Formula & Symmetry & Method & Hole mass [m_e] \\
\hline
C19H19FSe & #9 & ML-r2SCAN+rVV10 & 10.3 \\